These calculated values have been blurred a little, so none is exact

Crystal	System	Theory	Remark	(5+/6+) transition level below the conduction band [eV]
m-HfO2	nitrogen incorporated on the oxygen sublattice neighboring lithium in an interstitial position	approximate DFT-HSE06	N_O–Li_i(+6) may not be converged; N_O–Li_i(+5) may not be converged	4.99